ML-r2SCAN gives Zn5Rh2La4 (space group Pm-3m, cubic) a plasma frequency of 3.34 eV.